Throughout this document, values are a machine-learned model's estimates of what the named functional would produce, not calculations or measurements. Some random noise has been added.

For a system consisting of interstitial Ta attached to a vacancy with one B on neighbouring lattice sites in Si (Fd-3m), the ML-HSE06 attachment energy (one extra neutral interstitial joining a neutral cluster, positive if bound) is 4.16 eV.
For a system consisting of a vacancy whose nearest neighbours include two As and two Sn in Si (Fd-3m) (remark: all defects neutral), the ML-HSE06 overall binding energy is 4.79 eV.
The entry for the vacancy-dopant cluster Ge2Al2V in Si (Fd-3m) (remark: all defects neutral) records the ML-HSE06 total vacancy-dopant binding energy as 3.6 eV.
Based on ML-HSE06, the incremental binding energy (separate cluster and interstitial minus the combined complex, all neutral) for the B_i defect attached to a dopant-vacancy complex of composition B2V in Ge (Fd-3m) is estimated at 5.4 eV.
